Source of all values: a machine-learned model estimating the named method's output, not calculations or measurements. Some random noise has been added.

Estimated binding energy (positive if they attract) (between neutral defects) for the Si–Br complex (Si_S–Br_S) in 2H-WS₂ (P6₃/mmc) (ML-estimated HSE06): about 1.57 eV.
The E_bind (neutral defects, positive = bound) obtained with ML-estimated HSE06 for the Si_O–Ni_i complex in monoclinic HfO2 is about 3.4 eV.
For the binding energy (positive if they attract) (between neutral defects) for Ni substituting for W paired with interstitial Zn in 2H-WS2 (P63/mmc), the ML-estimated HSE06 value is 1.93 eV.
Result for the Cr(Cu)-V(Cu) associate in cuprite Cu2O, ML-estimated HSE06 level, E_b (neutral defects, > 0 is attractive): 1.7 eV.
For the E_b for neutral pair from neutral constituents (energy cost of separating the pair) for Ru on Sn's site next to interstitial Cr in alpha-SnO (P4/nmm), the ML-estimated HSE06 value is 2.5 eV.
For Co on Y's site next to interstitial Sc in cubic Y2O3 (Ia-3), ML-estimated HSE06 gives the binding energy of the complex (isolated defects minus complex) for neutral pair from neutral constituents as 4.6 eV.
